According to ML-r2SCAN+rVV10, C14H18F2N6O6 [P-1] has an electron effective mass of 7 m_e.

At the ML-r2SCAN+rVV10 with HSE06 band edges level, Nb on Bi's site in SrBiGaS4 [P21/m] (remark: further charges may be stable) shows a transition level above valence band (0/-1) of 2.2 eV.

At the ML-r2SCAN+rVV10 level, Hf4BiTeS2 [R-3m, rhombohedral] shows a bulk modulus of 109 GPa.

According to ML-r2SCAN+rVV10 with HSE06 band edges, monolayer antimonene on an Ir(100) electrode (remark: this method failed a lab check) has an electron barrier of 1.0 eV.

According to ML-r2SCAN, Ta3Ti9Zn2Ni4 [R32, rhombohedral] has a shear modulus of 68 GPa.

According to ML-HSE06, an antimony-for-germanium substitution (Sb_{Ge}) in GeSeS [P2_1/c, monoclinic] (remark: further charges may be stable) has a transition level above valence band (0/-1) of 1.6 eV.

At the ML-r2SCAN+rVV10 level, Fm-3m NaF(100) on Fm-3m ThO2(111) (remark: this method failed a lab check) shows a work of separation of 0.5 J/m².

According to ML-r2SCAN+rVV10 with HSE06 band edges, R-3m B(11-20) on I41/a BaMoO4(001) has a valence offset (film less substrate) of 4.9 eV.

At the ML-r2SCAN with HSE06's shift level, a-Hf15.2Al12.5La5.3Mg4.9O62 (remark: a learned potential made the glass; this method failed a lab check) shows an estimated Tauc gap of 5.8 eV.

According to ML-r2SCAN, Np14GaCo10Ge21 [P4/mmm] has a formation energy of -0.5 eV/atom.

At the ML-r2SCAN+rVV10 level, In2Pb3Bi2 [Pnnm, orthorhombic] shows an estimated band gap of 0.0 eV.

At the ML-r2SCAN level, Co2AgZn3 [Cmmm, orthorhombic] shows a plasma frequency of 5.2 eV.